Machine-learning estimates, not calculations

Q: What does ML-predicted r2SCAN meta-GGA give for Va_Si-mediated Ba_Si diffusion in 4H-SiC [P6_3mc, no. 186] (net charge -4)?
A: The migration barrier is 4.04 eV.

Q: What does estimated HSE06 hybrid DFT give for Sb_i migration in corundum Al2O3 [R-3c, no. 167] (net charge 0)?
A: The migration barrier is 1.57 eV.